BaY2In2Ge (Cmcm) | ML-r2SCAN meta-GGA | absorptance averaged over the solar spectrum in the opaque limit: 52.0 %
GeS4Zn2 (I-42m, #121) | ML-r2SCAN meta-GGA | ε_ionic: 2.94